1. Zn0.9375Mg0.0625Se/In0.5Al0.5As0.0625P0.9375 on Al0.0625Ga0.9375As(110): ML-HSE06 + SOC (remark: this method failed a lab check) hole barrier from the first layer into the second -0.35 eV
2. In0.6875Ga0.3125P–Al0.4375Ga0.5625As heterointerface, coherently strained to (001)-oriented InP: ML-HSE06 + SOC (remark: this method failed a lab check) hole barrier from the first layer into the second -0.26 eV
3. In0.3125Ga0.6875As0.375P0.625–Si0.4375Ge0.5625 heterointerface, coherently strained to (110)-oriented Si0.5Ge0.5: ML-HSE06 + SOC (remark: this method failed a lab check) hole barrier from the first layer into the second -0.32 eV
4. Zn0.1875Cd0.8125Se/Cd0.5Mg0.5S0.3125Se0.3125Te0.375 on Zn0.125Cd0.875Se(001): ML-HSE06 + SOC (remark: this method failed a lab check) hole barrier from the first layer into the second -0.16 eV
5. In0.625Al0.375As0.625Sb0.375–GaSb heterointerface, coherently strained to (110)-oriented InP: ML-HSE06 + SOC (remark: this method failed a lab check) hole barrier from the first layer into the second -0.51 eV
6. AlAs0.1875Sb0.8125–In0.125Ga0.875Sb heterointerface, coherently strained to (001)-oriented In0.875Al0.125As: ML-HSE06 + SOC (remark: this method failed a lab check) hole barrier from the first layer into the second -0.65 eV
7. GaAs0.6875P0.3125–Si0.75Ge0.21875Sn0.03125 heterointerface, coherently strained to (110)-oriented GaAs: ML-HSE06 + SOC (remark: this method failed a lab check) hole barrier from the first layer into the second -0.19 eV
8. GaN/In0.125Al0.3125Ga0.5625N on AlN(0001): ML-HSE06 + SOC (remark: this method failed a lab check) hole barrier from the first layer into the second 0.03 eV
9. GaAs0.5Sb0.5–MgSe heterointerface, coherently strained to (001)-oriented InP: ML-HSE06 + SOC (remark: this method failed a lab check) hole barrier from the first layer into the second 2.24 eV
10. CdSe–Al0.5625Ga0.4375As heterointerface, coherently strained to (001)-oriented ZnSe: ML-HSE06 + SOC (remark: this method failed a lab check) hole barrier from the first layer into the second -0.38 eV
11. GaSb–In0.3125Ga0.6875As0.5625Sb0.4375 heterointerface, coherently strained to (001)-oriented AlP0.625Sb0.375: ML-HSE06 + SOC (remark: this method failed a lab check) hole barrier from the first layer into the second 0.41 eV
12. InAs–Hg0.5Zn0.25Cd0.25S0.1875Se0.8125 heterointerface, coherently strained to (001)-oriented InP: ML-HSE06 + SOC (remark: this method failed a lab check) hole barrier from the first layer into the second 0.59 eV
13. Zn0.6875Cd0.3125Se–Zn0.8125Cd0.1875S0.25Se0.75 heterointerface, coherently strained to (001)-oriented Zn0.875Cd0.125Se: ML-HSE06 + SOC (remark: this method failed a lab check) hole barrier from the first layer into the second 0.15 eV
14. Hg0.625Zn0.375S0.8125Te0.1875/Zn0.8125Cd0.1875Se on InP(001): ML-HSE06 + SOC (remark: this method failed a lab check) hole barrier from the first layer into the second 0.16 eV
15. Hg0.3125Mg0.6875S/Al0.3125Ga0.6875As0.8125P0.1875 on GaAs(110): ML-HSE06 + SOC (remark: this method failed a lab check) hole barrier from the first layer into the second -1.46 eV
16. Zn0.1875Cd0.8125Se–Cd0.25Mg0.75S0.625Se0.375 heterointerface, coherently strained to (001)-oriented GaSb: ML-HSE06 + SOC (remark: this method failed a lab check) hole barrier from the first layer into the second 0.66 eV